Machine-learning estimates, not calculations

Task: estimate the ML-predicted r²SCAN+rVV10 result for antifluorite Ir₂P(100) on a defect chalcopyrite ZnAl₂Se₄(100) substrate (remark: this method failed a lab check: work of separation).
Answer: W_sep 1.7 J/m²

Q: What does ML-predicted r²SCAN+rVV10 give for Sb(0001) on NaF(110) (rock salt structure) (remark: this method failed a lab check: a work of adhesion's change between two substrates)?
A: The W_sep is 0.2 J/m².

Q: What does ML-predicted r²SCAN+rVV10 give for cubic TiC(100) on an orthorhombic Pd₃B(001) substrate?
A: The W_sep is 2.4 J/m².

Q: What does ML-predicted r²SCAN+rVV10 give for cubic LaZn(110) on a C15 NdPt₂(110) substrate?
A: The W_sep is 3 J/m².

Task: estimate the ML-predicted r²SCAN+rVV10 result for P-62m NaO(0001) on P63mc AlN(0001)A.
Answer: W_sep 1.7 J/m²

Task: estimate the ML-predicted r²SCAN+rVV10 result for cubic SrO(100) on a trigonal Er₂O₂Se(011̄1) substrate.
Answer: W_sep 0.9 J/m²

Q: What does ML-predicted r²SCAN+rVV10 give for orthorhombic Si₂N₂O(110) on a rhombohedral MgCN₂(011̄2) substrate?
A: The W_sep is 1.3 J/m².

Q: What does ML-predicted r²SCAN+rVV10 give for tetragonal Nb₅Ge₃(110) on a trigonal BaSb₂O₆(101̄1) substrate (remark: this method failed a lab check: work of separation)?
A: The W_sep is 3.1 J/m².

Q: What does ML-predicted r²SCAN+rVV10 give for Pm-3n Nb3Sn(111) on Fm-3m Rb2TeCl6(111) (remark: this method failed a lab check: work of separation)?
A: The W_sep is 1.6 J/m².

Task: estimate the ML-predicted r²SCAN+rVV10 result for hexagonal ScB₂(112̄0) on a hexagonal Nb₅N₆(0001) substrate.
Answer: W_sep 2.5 J/m²

Q: What does ML-predicted r²SCAN+rVV10 give for cubic CdTe(110) on a cubic ZnSe(110) substrate?
A: The W_sep is 0.2 J/m².

Task: estimate the ML-predicted r²SCAN+rVV10 result for orthorhombic IrGe(001) on an InSe(0001) (P6̄m2) substrate (remark: this method failed a lab check: work of separation).
Answer: W_sep 0.5 J/m²